Source of all values: a machine-learned model estimating the named method's output, not calculations or measurements. Some random noise has been added.

The estimated r²SCAN data give the minimum segregation energy (interface minus semiconductor interior, at the most favourable site) for an interface between HfSi and SiGe (110) containing Se at a site normally held by Si (remark: an idealized interface) as -2.47 eV.
Note on Ni at an interstitial site placed at the RhSb (relaxed from COD 9009911)-on-Si (001) interface (remark: an idealized interface): interface segregation energy (referenced to the dopant inside the semiconductor, negative if the best interface site attracts it) with estimated r²SCAN is -1.9 eV.
Estimated r²SCAN predicts the segregation energy (dopant energy at the best interface site minus that inside the semiconductor) for an interstitial W atom at the IrSn/Si (001) interface (remark: an idealized interface) to be -2.1 eV.
For substitutional Sn at the plane of contact between Hf3Ge2 and Si (001) (remark: an idealized interface), estimated r²SCAN gives the best-site segregation energy as about -1.0 eV.
For the vanadium interstitial sitting between the Cr film and the Ge (111) surface (remark: an idealized interface), the interface segregation energy (referenced to the dopant inside the semiconductor, negative if the best interface site attracts it) at the estimated r²SCAN level of theory is about -3.2 eV.
Estimated r²SCAN predicts the segregation energy per dopant atom for As on the Si sublattice located at the Si (001)/Re2P boundary (remark: an idealized interface) to be -0.75 eV.
The estimated r²SCAN functional places the interface segregation energy (referenced to the dopant inside the semiconductor, negative if the best interface site attracts it) for N on the Si sublattice located at the Si (110)/La (fcc) boundary (remark: an idealized interface) at -2.9 eV.
The interface segregation energy (referenced to the dopant inside the semiconductor, negative if the best interface site attracts it) for a single Ge atom replacing Si where Nb3Pt meets Si (001) (remark: an idealized interface), according to estimated r²SCAN, is about 0.0 eV.
At the estimated r²SCAN level, the segregation energy (best interface site versus semiconductor bulk, negative values favour pile-up) for one S atom in an interstitial position at an interface site in the RhIn (relaxed from COD 1539275)/Si (001) stack (remark: an idealized interface) is -3.1 eV.
Note that the estimated r²SCAN interface segregation energy for Se on the Ge sublattice located at the Ge (001)/CoSi2 (fluorite type) boundary (remark: an idealized interface) is about -2.4 eV.
Estimated r²SCAN puts the minimum segregation energy (interface minus semiconductor interior, at the most favourable site) for a single O interstitial at the interface that Si3Ge (001) forms with a-Al2O3 (remark: an idealized interface; a learned potential made the glass) at about -1.5 eV.
The estimated r²SCAN segregation energy (final minus initial energy as the dopant leaves the semiconductor interior for the best interface site) for a single As atom replacing Ge at the junction of NbGe2 and Ge (110) (remark: an idealized interface) is about -0.58 eV.
For the dopant segregation energy of an interstitial Li atom at the plane of contact between a-Ta0.9Nb0.1O2.5 and Si (001) (remark: an idealized interface; a learned potential made the glass), estimated r²SCAN yields about -1.54 eV.
According to estimated r²SCAN, the energy of segregation (dopant at the optimal interface site minus dopant in the semiconductor) for an extra Ta atom between lattice sites at the boundary between Ge (001) and a film of ZrSi2 (remark: an idealized interface) equals -3.0 eV.
The segregation energy (final minus initial energy as the dopant leaves the semiconductor interior for the best interface site) for an extra Ni atom between lattice sites at the interface of a-Ba0.8La0.2O1.1 on Si (001) (remark: an idealized interface; a learned potential made the glass), according to estimated r²SCAN, is about -1.0 eV.
We report the estimated r²SCAN interface segregation energy (lowest-energy interface site minus semiconductor bulk site) for the YSe/Si (001) interface with substitutional Te on the Si site (remark: an idealized interface) as -1.9 eV.
Going by estimated r²SCAN, the dopant segregation energy for the Pt_i defect at the Si (001) face beneath a layer of a-In0.9P0.1O1.6 (remark: an idealized interface; a learned potential made the glass) should be about -1.2 eV.
